CsKTl₂Cl₈ (space group I-4, no. 82) was studied in ML-r²SCAN+rVV10, where its formation energy equals -1.4 eV atom⁻¹. Within ML-r2SCAN, Mn₉Al₃FePd₁₅ (space group I4/m, no. 87) is found to have a plasma frequency of 3.5 eV. Within ML-r²SCAN with HSE06's shift, amorphous Ge₁₈Se₁₃Si₆Te₆₃ (remark: a learned potential made the glass; this method failed a lab check) is found to have a predicted Tauc bandgap E_g of 0.7 eV. BeGaAs₄ (space group P2₁2₁2₁, no. 19) was studied in ML-r²SCANh (remark: without LO-TO splitting), where its highest-frequency Γ mode without LO–TO splitting equals 518 cm-1. Within ML-HSE06, BaCeAlS₄ (space group P2₁/m, no. 11) is found to have a predicted energy band gap of 2.9 eV. the InₓGa₁₋ₓAs (x = 0.4375)/InₓAl₁₋ₓP (x = 0.875) interface grown on InP(001) was studied in ML-HSE06 + spin-orbit coupling (remark: this method failed a lab check), where its VBO (first layer − the second layer) equals 0.5 eV. Within ML-r²SCAN+rVV10, Y2OS2 (space group P4/nmm) is found to have a B_0 of 100 GPa. Pt₃Si(110) deposited on AlSb(110) was studied in ML-r²SCAN+rVV10 (remark: this method failed a lab check), where its ideal work of separation (W_sep) equals 2.3 J m⁻². A single magnesium impurity atom in α-Ta was studied in ML-r2SCAN, where its enthalpy of solution from the pure element equals 1.2 eV. Within ML-HSE06, Al on Si's site in BaMg3SiN4 (space group P-1) (remark: further charges may be stable) is found to have a charge-state transition level (0/1-) referenced to the VBM of 0.5 eV. In(101)/ScB₂(10−11) was studied in ML-r²SCAN+rVV10 (remark: this method failed a lab check), where its separation work equals 1.8 J m⁻². tantalum in nickel at 550 K was studied in ML-r2SCAN, where its GB segregation free energy equals -0.5 eV.